Predictions of a model fitted to DFT.

| compound | space group | functional | result |
|---|---|---|---|
| C3Rb3NOS2 | Amm2 | ML-r2SCAN+rVV10 shifted to the HSE06 gap | direct absorption at 589 nm 0.0 per μm |
| Sr2GeSe3 | P-3m1 | ML-r2SCAN+rVV10 shifted to the HSE06 gap | refractive index at long wavelengths 2.72 |